Rough figures, taken from calculations and perturbed at random.

Note that the approximate r²SCAN+rVV10 with HSE06 band edges electron barrier from the lower sheet into the upper for LaOCl on WS2 is about 1.88 eV.
We consider the 2D heterostructure MoSTe/MoSeTe, for which the approximate r²SCAN+rVV10 with HSE06 band edges electron barrier from the lower sheet into the upper is 0.12 eV.
System: the 2D heterostructure PtSe2/BiTeI; functional: approximate r²SCAN+rVV10 with HSE06 band edges; electron barrier from the lower sheet into the upper: 1.5 eV.
Approximate r²SCAN+rVV10 with HSE06 band edges predicts the electron barrier from the lower sheet into the upper for the 2D heterostructure In2Se3-oct/InSe to be about -1.6 eV.
For the electron barrier from the lower sheet into the upper of the 2D heterostructure SnSe/ZnPS3, approximate r²SCAN+rVV10 with HSE06 band edges yields 0.37 eV.
Based on approximate r²SCAN+rVV10 with HSE06 band edges, the electron barrier from the lower sheet into the upper for the 2D heterostructure PbI2/phosphorene is estimated at -0.3 eV.
The entry for InOBr on SnSe2 records the approximate r²SCAN+rVV10 with HSE06 band edges electron barrier from the lower sheet into the upper as about 0.51 eV.
According to approximate r²SCAN+rVV10 with HSE06 band edges, the electron barrier from the lower sheet into the upper for InSe on GeH equals about -0.4 eV.
Result for the 2D heterostructure PbBi2Te4/BiTeBr, approximate r²SCAN+rVV10 with HSE06 band edges level, electron barrier from the lower sheet into the upper: 0.06 eV.
In the case of GeBi2Te4 on GaS, the electron barrier from the lower sheet into the upper from approximate r²SCAN+rVV10 with HSE06 band edges is about -1.26 eV.
In approximate r²SCAN+rVV10 with HSE06 band edges, the electron barrier from the lower sheet into the upper associated with PtSTe on Mo0.5W0.5Se2 is about 0.01 eV.
The approximate r²SCAN+rVV10 with HSE06 band edges electron barrier from the lower sheet into the upper for the 2D heterostructure MgPSe3/MoSi2N4 is about -0.2 eV.
Method: approximate r²SCAN+rVV10 with HSE06 band edges; property: electron barrier from the lower sheet into the upper; structure: the 2D heterostructure ZrSe2/WS2; value: about -1.40 eV.
The approximate r²SCAN+rVV10 with HSE06 band edges electron barrier from the lower sheet into the upper for the 2D heterostructure MoTeSe/WSeTe is about -0.76 eV.
Density functional theory with approximate r²SCAN+rVV10 with HSE06 band edges puts the electron barrier from the lower sheet into the upper for the 2D heterostructure MoSTe/phosphorene at 0.4 eV.
For reference, the approximate r²SCAN+rVV10 with HSE06 band edges electron barrier from the lower sheet into the upper for ZrSe2 on WS2 is -1.1 eV.
Note that the approximate r²SCAN+rVV10 with HSE06 band edges electron barrier from the lower sheet into the upper for the 2D heterostructure PtSeTe/Mo0.5W0.5Se2 is 0.01 eV.
For the electron barrier from the lower sheet into the upper for the 2D heterostructure BN/SnS, the approximate r²SCAN+rVV10 with HSE06 band edges value is about 2.19 eV.
